Values estimated by a neural network for real and hypothetical materials (not simulated directly).

ScNi on InAlAs2(001) by ML-r2SCAN with HSE06 band edges (remark: this method failed a lab check) => E_c − E_F at the interface 0.2 eV
La2Sb on ZnO(0001) by ML-r2SCAN with HSE06 band edges (remark: this method failed a lab check) => E_c − E_F at the interface -0.5 eV